Estimates, from a fitted model

Columns: ML-estimated lattice constant a [angstroms]; ML-estimated Debye temperature [K]
tetragonal Ca0.61Sm1.39CoO4 (I4/mmm): 4.37 423
Mg2PBr (R-3m): 4.07 362
trigonal Ag2SbS3 (P321): 7.2 162
cubic Sn0.26Au0.74 (Im-3m): 6.11 144
cubic Nd4PdMg (F-43m): 13.8 173
cubic La1.9Y0.1C2.931 (I-43d): 9.9 356
tetragonal SmNiPO (P4/nmm): 3.94 323
trigonal ZrFeP8 (P-31c): 6.30 611